A fitted model's guesses for real and hypothetical materials:

ML-r2SCAN gives CaCo4B4 (P42/nmc) a modulus of elasticity in shear of 117 GPa.